ML estimates for known or invented materials

La₂Rh₅ZnCu₂ [P4/mbm, #127] by ML-r²SCAN => energy of formation -0.42 eV per atom
Y6Co2Al [P4/mmm] by ML-r²SCAN => bulk modulus 54 GPa
TeS [P3121], (10-10) surface by ML-r2SCAN+rVV10 => ionization potential 5.23 eV
(Nb₂O₅)₀.₃₇₁(Ta₂O₅)₀.₂₄₂(PbO)₀.₃₈₇ glass by ML-r2SCAN+rVV10 (remark: a learned potential made the glass) => density 6.23 g/cm³
SrLaAl₆ [P4/mmm, #123] by ML-r²SCAN => bulk modulus 58 GPa
Tl₄TeMo₂Se₈ [R3̄, #148], neutral Vac_Se defect, under selenium-rich conditions by ML-r2SCAN+rVV10 => defect formation energy 1.63 eV
NiPbO₃ [Pnma, #62] by ML-r2SCAN+U => plasma frequency 0.79 eV
Na₃Sb₄Pt₁₂(100) surface [Im3̄, #204] by ML-r2SCAN+rVV10 => work function 4.21 eV